Predictions of a model fitted to DFT for known or invented materials.

With ML-HSE, we obtain for a substitutional nitrogen impurity at the oxygen site in Ti₃Lu₄O₁₂ in P1̄ (remark: further charges may be stable) a (0/-) thermodynamic transition level above the valence band edge of 1.82 eV.

With ML-r2SCAN with HSE06 band edges, we obtain for a substitutional tungsten impurity at the tantalum site in TaBaF₇ in Pa3̄ (remark: further charges may be stable) a (0/-) thermodynamic transition level above the valence band edge of 6.25 eV.

With ML-HSE, we obtain for a substitutional nitrogen impurity at the sulfur site in BiSb₇S₁₂ in C2/m (remark: further charges may be stable) a (0/-) thermodynamic transition level above the valence band edge of 0.05 eV.

With ML-r2SCAN with HSE06 band edges, we obtain for Li on Ge's site in CaGe2O5 in Pbam (remark: further charges may be stable) a (0/-) thermodynamic transition level above the valence band edge of 1.82 eV.

With ML-HSE, we obtain for a vacancy on the praseodymium sublattice in PrCsF₄ in R3̄m (remark: further charges may be stable; 4f levels left out) a (0/-) thermodynamic transition level above the valence band edge of 2.12 eV.

With ML-HSE, we obtain for Te on Ba's site in BaAgTe2 in C2/c (remark: further charges may be stable) a (0/-) thermodynamic transition level above the valence band edge of 0.77 eV.

With ML-HSE, we obtain for a vacancy on the scandium sublattice in Al₂Sc₂C₃ in R3̄m (remark: further charges may be stable) a (0/-) thermodynamic transition level above the valence band edge of 0.05 eV.

With ML-HSE, we obtain for a substitutional nitrogen impurity at the thallium site in Hg₂Mg₂Ag₂Tl₃LiS₁₀ in C222 (remark: further charges may be stable) a (0/-) thermodynamic transition level above the valence band edge of 1.19 eV.